Estimates, from a fitted model

At room temperature the ML-estimated elastic constant c12 of Ba₄CaAu₂O₈ is approximately 61 GPa.
At room temperature the ML-estimated elastic constant c12 of cubic Nb₀.₃₇Mo₀.₆₃ (Im3̄m) is approximately 150 GPa.